# Output of a DFT surrogate for real and hypothetical materials

Calculations on K4PbO4 (space group P-1, no. 2) with ML-DFT (r2SCAN) (remark: without LO-TO splitting) yield a highest-frequency Γ mode without LO–TO splitting of 563 cm⁻¹.
Calculations on K3Y9Be8Zn4O27 (space group P-1, no. 2) with ML-DFT (r2SCAN) (remark: without LO-TO splitting) yield a highest-frequency Γ mode without LO–TO splitting of 967 cm⁻¹.
Calculations on Mn2CuNiTe6 (space group P1) with ML-DFT (r2SCAN) (remark: without LO-TO splitting) yield a highest-frequency Γ mode without LO–TO splitting of 211 cm⁻¹.
With ML-DFT (r2SCAN), we obtain for Rb3Na2LiLu6O12 (space group P1, no. 1) (remark: without LO-TO splitting) a highest-frequency Γ mode without LO–TO splitting of 601 cm⁻¹.
Calculations on MnGe (space group P213) with ML-DFT (r2SCAN) (remark: without LO-TO splitting) yield a highest-frequency Γ mode without LO–TO splitting of 274 cm⁻¹.
Calculations on CuSbSe2 (space group P3m1) with ML-r2SCAN+rVV10 (remark: without LO-TO splitting) yield a highest-frequency Γ mode without LO–TO splitting of 211 cm⁻¹.
Calculations on LiSc(NH2)4 (space group P21, no. 4) with ML-r2SCAN+rVV10 (remark: without LO-TO splitting) yield a highest-frequency Γ mode without LO–TO splitting of 3685 cm⁻¹.
Calculations on RbNdW2O8 (space group C2/c, no. 15) with ML-DFT (r2SCAN) (remark: without LO-TO splitting) yield a highest-frequency Γ mode without LO–TO splitting of 934 cm⁻¹.
Calculations on C34H32CoN6O6 (space group P-1) with ML-r2SCAN+rVV10 (remark: without LO-TO splitting) yield a highest-frequency Γ mode without LO–TO splitting of 3405 cm⁻¹.
Calculations on CaTiRuO6 (space group P-3, no. 147) with ML-DFT (r2SCAN) (remark: without LO-TO splitting) yield a highest-frequency Γ mode without LO–TO splitting of 735 cm⁻¹.
Calculations on Li3BaHoO4 (space group C2/m) with ML-DFT (r2SCAN) (remark: without LO-TO splitting) yield a highest-frequency Γ mode without LO–TO splitting of 628 cm⁻¹.
Calculations on Hf8Zr12O37S (space group P1) with ML-DFT (r2SCAN) (remark: without LO-TO splitting) yield a highest-frequency Γ mode without LO–TO splitting of 757 cm⁻¹.
Calculations on Rb2Sn2S3 (space group I213, no. 199) with ML-DFT (r2SCAN) (remark: without LO-TO splitting) yield a highest-frequency Γ mode without LO–TO splitting of 330 cm⁻¹.
Calculations on Mg8Lu15AlO32 (space group R-3m) with ML-PBE0 (remark: without LO-TO splitting) yield a highest-frequency Γ mode without LO–TO splitting of 670 cm⁻¹.
Calculations on SrCdS2 (space group Pnma) with ML-r2SCAN+rVV10 (remark: without LO-TO splitting) yield a highest-frequency Γ mode without LO–TO splitting of 329 cm⁻¹.
With ML-r2SCAN+rVV10, we obtain for La5AsS4 (space group I4/mmm, no. 139) (remark: without LO-TO splitting) a highest-frequency Γ mode without LO–TO splitting of 258 cm⁻¹.